NbTe2 (C2/m), (20-1) surface; ML-r2SCAN+rVV10; surface energy: 0.25 J/m²
Ti6Pt7 (I4/mmm); ML-r2SCAN; formation energy: -0.96 eV per atom
CaPuH2F8 (P-1); ML-r2SCAN+rVV10; estimated band gap: 1.33 eV
AlSb/ZnSe0.4375Te0.5625 on In0.625Ga0.375As(001); ML-HSE06+SOC (remark: this method failed a lab check); hole barrier from the first layer into the second: 0.83 eV